Estimates, from a fitted model

Columns: ML-estimated energy gap [eV]; ML-estimated enthalpy of formation [eV/atom]
Ag2Cd0.98Mg0.02Zn3Ga2S8, 2.6 -0.80
K1.98Rb0.02ZnO2, 3.6 -1.60
Ga0.2Fe0.8HO2, 2.3 -1.51
Cl2Ga2SiO6, 5.7 -1.89
NbLiK2S4, 3.0 -1.37
Ga2ZnCl8, 5.7 -1.41
BiCu3Se3, 0.8 -0.25
Li2ZrSeO6, 4.1 -2.22
In0.97Al0.03As0.99P0.01, 0.49 -0.30
Nb2GeO6, 2.2 -2.53
ScCuCa0.002Sr0.008O2, 3.9 -2.66
AgAl0.5In0.5Te2, 1.5 -0.37
Na0.3K0.7Cs2ScF6, 9.3 -3.60
NaGa0.4Pr0.6O2, 4.3 -2.63
Si0.5Ge0.5O2, 6.8 -2.56
ZnSi0.1Sn0.9Sb2, 0.39 -0.10
SnBaS3, 1.7 -1.36
Ge0.1Si1.9Ag6O7, 2.2 -1.33
HoSbPd, 0.21 -1.21
TiAg3LiS4, 2.1 -0.78
Ba2Zn0.04Mg0.96B6O12, 6.8 -2.94
In0.6Ga0.4P, 1.8 -0.42
ZnS0.6O0.4, 3.0 -1.32
In1.6Sc0.4S3, 1.7 -1.01
Cs2SnI0.89Cl5.11, 3.2 -1.66
Te3Ir, 0.23 -0.33
RbHgNdSe3, 2.4 -1.38
Sn0.2Te0.1Pb0.8Se0.9, 0.10 -0.46
Ca3Fe0.9Ni1.1O6, 1.7 -2.48
W3Pb2Pr3Br3O14, 3.1 -2.49
SrK2Se2, 3.2 -1.72
CuCeSrS3, 1.9 -1.95